Rough figures, taken from calculations and perturbed at random.

Using approximate r2SCAN+rVV10, we find that the unrelaxed separation energy per unit area for VSe₂/PtS₂ monolayer is 0.10 J/m².
Next is a Σ27(115) Cu GB with S_i in cavity 1, where approximate r²SCAN puts the segregation energy per defect at -0.75 eV.
If you need the trap level Et − Ev (0/−1) for the N interstitial complexed with the N interstitial in monoclinic hafnium dioxide, approximate r²SCAN gives about 2.25 eV.
Method: approximate r2SCAN+rVV10 with HSE06 band edges; property: Schottky barrier Φn; structure: Cr(110) on a Sr-terminated SrZrO₃(010) substrate; value: 1.49 eV.
Property: pair binding energy (positive = bound) for neutral defects; system: F on O's site next to F on O's site in HfSiO4 (I41/amd) (remark: F_O–F_O(0) has rearranged away from the named sites; the host may rearrange around F_O–F_O(0)); approximate HSE06 value: 2.79 eV.
For the pair binding energy (positive = bound) for neutral defects for substitutional Be on the Al site complexed with substitutional Ti on the Al site in wurtzite aluminum nitride (#186), the approximate HSE06 value is about 2.81 eV.
Applied to a Ga antisite on the Zn site complexed with substitutional N on the O site in monoclinic InGaZnO₄ (IGZO) (#10, ordered alloy), approximate HSE06 gives the pair binding energy (positive = bound) for EF = Ev + Eg/2 as 0.18 eV.
At the approximate r²SCAN level, the maximum saddle-point energy of jumps in which the solute moves for Al migration by the vacancy mechanism in Ag (Fm-3m, fcc, on Ag's site, paired with a vacancy of Ag) is 0.21 eV.
In the approximate r2SCAN (VASP, relaxed) description of P substituting for Ge in plane 4 (site 4, 1 Ge and 3 Si neighbors) at the a-Ti₀.₃₃(Si,Ge)0.67/Si₀.₅Ge₀.₅ interface, sample 2, the electron Schottky barrier shift ΔφBn is about -0.9 eV.
Note that the approximate HSE06 trap depth Ec − Et (+1/−1) for substitutional Ti on the In site complexed with the O self-interstitial in bixbyite indium sesquioxide is about 0.59 eV.
